Rough figures, taken from calculations and perturbed at random.

Result for F-43m ScNiBi(110) on Pnma Sb2S3(100), approximate r2SCAN+rVV10 with HSE06 band edges level, valence offset (film less substrate): 1.4 eV.
Based on approximate r2SCAN meta-GGA, the upper bound on the migration barrier (within the (0 1 0) plane) for Ca hopping between interstitial positions in ordered Hf₀.₅Zr₀.₅O₂ (Pc, ordered ferroelectric, q=+2) (remark: r2SCAN's barrier changed by +0.34 eV from the smaller supercell to the larger, so it may not be converged in the cell's size) is estimated at about 2.3 eV.
In the approximate HSE06 hybrid DFT description of Ca on La's site next to F on O's site in rhombohedral LaAlO3 (R-3c), the transition level above valence band (+1/0) is 0.1 eV.
In this work, the binding energy (positive if they attract) (Mg_Ga(-1) + Si_Ga(+1) → Mg_Ga–Si_Ga(0)) for a pair made of Ga-site Mg and Ga-site Si (Mg_Ga–Si_Ga) in gallium nitride (GaN) at the approximate HSE06 hybrid DFT level is 0.14 eV.
For reference, the approximate r2SCAN meta-GGA lowest energy found relative to the nearest pair (charge +2, 6.11 Å apart) for a pair made of Te-site Cl and Te-site Cl (Cl_Te–Cl_Te) in zinc telluride (ZnTe) is about -0.1 eV.
We consider Sn on β-Ga2O3(001) (remark: this method failed its lab check), for which the approximate r2SCAN with HSE06 band edges electron barrier is 0.93 eV.
As for C on Si's site next to C on Si's site in beta-Si3N4 (P63/m), the metastable transition level above valence band (-2/-3) with approximate HSE06 hybrid DFT comes out at 6.03 eV.
The approximate r2SCAN meta-GGA result for the transition level above valence band (+1/-1) of Y-site Ge (Ge_Y) in bixbyite yttrium oxide is about 2.5 eV.
Approximate r2SCAN+rVV10 with HSE06 band edges valence offset (film less substrate) for the Lu₂Si₂O₇(010)/CdTe(110) interface: about -2.87 eV.
The approximate HSE06 hybrid DFT result for the binding energy (positive if they attract) (between neutral defects) of a pair made of Hf-site La and O-site N (La_Hf–N_O) in zircon-type hafnium silicate is about 1.31 eV.
As for a pair made of Se-site N and Se-site N (N_Se–N_Se) in 2H-tungsten diselenide (P6₃/mmc), the binding energy (positive if they attract) (between neutral defects) with approximate HSE06 hybrid DFT comes out at about 0.26 eV.
Q: What is the approximate r2SCAN meta-GGA metastable transition level above valence band (+2/+1) for C on N's site next to a vacancy of N in β-Si3N4 (P63/m)? A: 0.83 eV.
With the approximate r2SCAN meta-GGA functional, the free energy of segregation to grain boundaries for Rh in Ag at 900 K works out to about -0.05 eV.
Approximate HSE06 hybrid DFT puts the binding energy (positive if they attract) (C_Al(-3) + Cl_O(+1) + e⁻ → C_Al–Cl_O(-3)) for a pair made of Al-site C and O-site Cl (C_Al–Cl_O) in alpha-alumina (remark: C_Al–Cl_O(-3) has rearranged away from the named sites; C_Al–Cl_O can rearrange into a lower defect; the host may rearrange around C_Al(-3)) at 5.02 eV.
Density functional theory with approximate r2SCAN+rVV10 with HSE06 band edges puts the conduction offset (film less substrate) for the B(011̄2)/LiTa₃O₈(010) interface at 0.49 eV.
Approximate HSE06 hybrid DFT puts the segregation energy (from the interior of Si) for Bi in place of Ge or Si at the interface of Si0.5Ge0.5 on Si(110) (1.19×10¹⁴ per cm²) (remark: the alloy is an ordered stand-in) at about 0.0 eV.
The binding energy (positive if they attract) (between neutral defects) obtained with approximate HSE06 hybrid DFT for a pair made of Zr-site Y and Zr-site Y (Y_Zr–Y_Zr) in baddeleyite (zirconia) is 1.31 eV.
